Surrogate-model predictions

crystal	method	remark	result
Fm-3m palladium(100) grown on I4/mmm Sr4As2O(001)	ML-estimated r²SCAN+rVV10	this method failed a lab check: work of separation	work of interfacial separation 1.86 J m⁻²
zinc(0001) on a lithium chloride (110) substrate	ML-estimated r²SCAN+rVV10	this method failed a lab check: a work of adhesion's change between two substrates	work of separation (WoS) 0.33 J m⁻²
Fm-3m K2Te(111) on Fm-3m PbS(100)	ML-estimated r²SCAN+rVV10	-	work of interfacial separation 0.31 J m⁻²
P-3m1 ZrTe2(0001) on Cmc21 Al4CO4(110)	ML-estimated r²SCAN+rVV10	this method failed a lab check: work of separation	work of interfacial separation 0.25 J m⁻²
Fm-3m Ni(100) on P-421m AgYTe2(101)	ML-estimated r²SCAN+rVV10	this method failed a lab check: work of separation	work of interfacial separation 2 J m⁻²
C2/m niobium diantimonide (20-1) grown on Pna2_1 beryllium silicon nitride (100)	ML-estimated r²SCAN+rVV10	this method failed a lab check: work of separation	work of interfacial separation 1.56 J m⁻²
Fm-3m Co(111) on Cmce P(010)	ML-estimated r²SCAN+rVV10	this method failed a lab check: work of separation	work of interfacial separation 2.66 J m⁻²
Pm-3m LaCd(111) grown on Pm-3m VRh3(110)	ML-estimated r²SCAN+rVV10	-	work of interfacial separation 4 J m⁻²
I4/mmm zirconium dihydride (101) grown on Fm-3m ceria(111)	ML-estimated r²SCAN+rVV10	this method failed a lab check: work of separation	work of interfacial separation 1.74 J m⁻²
Ima2 barium indate (100) grown on Pnma barium cerate (001)	ML-estimated r²SCAN+rVV10	-	work of interfacial separation 1.97 J m⁻²
titanium aluminide (101) on a N-terminated ditantalum nitride (−12−11) substrate	ML-estimated r²SCAN+rVV10	this method has passed no lab check, and failed one on pairs that react	work of separation (WoS) 3.89 J m⁻²
Pm-3m LaPd3(111) grown on P-3m1 CaMg2As2(0001)	ML-estimated r²SCAN+rVV10	this method failed a lab check: work of separation	work of interfacial separation 1.36 J m⁻²